Task: estimate the ML-r²SCAN+rVV10 result for hexagonal CaIn2P2(0001) grown on orthorhombic Si2N2O(100), fit 4 (remark: this method failed a lab check).
Answer: separation work 2.47 J/m2

Q: What does ML-r²SCAN+rVV10 give for tetragonal Mo2N(100) grown on cubic Cu15Si4(110) (remark: this method failed a lab check)?
A: The separation work is 2.97 J/m2.

Task: estimate the ML-r²SCAN+rVV10 result for orthorhombic YCrO3(100) grown on monoclinic La2SiO5(100) (remark: this method failed a lab check).
Answer: separation work 1.41 J/m2

Q: What does ML-r²SCAN+rVV10 give for monoclinic Bi2O3(11-1) grown on monoclinic HgCdO2(100) (remark: this method failed a lab check)?
A: The separation work is 0.62 J/m2.

Q: What does ML-r²SCAN+rVV10 give for C2/c SrAl4O7(001) on R-3c AlF3(01-12) (remark: this method failed a lab check)?
A: The separation work is 1.71 J/m2.

Task: estimate the ML-r²SCAN+rVV10 result for rhombohedral LaCuO3(01-12) grown on rhombohedral Sb2Te3(0001) (remark: this method failed a lab check).
Answer: separation work 1.16 J/m2

Q: What does ML-r²SCAN+rVV10 give for hexagonal Ti2AlN(0001) grown on orthorhombic GeSe(100) (remark: this method failed a lab check)?
A: The separation work is 3.09 J/m2.

Q: What does ML-r²SCAN+rVV10 give for tetragonal CoGa3(001) grown on cubic AlAs(110) (remark: this method failed a lab check)?
A: The separation work is 1.49 J/m2.

Q: What does ML-r²SCAN+rVV10 give for R-3m SrCN2(01-12) on Fm-3m Rb2S(111) (remark: this method failed a lab check)?
A: The separation work is 0.33 J/m2.

Task: estimate the ML-r²SCAN+rVV10 result for P2/c GdTaO4(010) on Pnma CuSbS2(001) (remark: this method failed a lab check).
Answer: separation work 0.50 J/m2

Task: estimate the ML-r²SCAN+rVV10 result for cubic LuS(100) grown on cubic TiW(100) [bcc (100)] (remark: this method failed a lab check).
Answer: separation work 2.20 J/m2

Q: What does ML-r²SCAN+rVV10 give for triclinic Bi4O7(010) grown on orthorhombic GdAlO3(100) (remark: this method failed a lab check)?
A: The separation work is 1.03 J/m2.